Estimated by a model fitted to DFT

monoclinic HfO2, O monovacancy immediately neighbouring As at a site normally held by O
functional: estimated HSE06
remark: shallow levels aren't counted
transition level above valence band (+1/0): 4.3 eV